At the ML-DFT (r2SCAN) level, the (103) surface of Hf₂TiTl (No. 123) shows a ΔE_H* (r2SCAN) of -1.17 eV.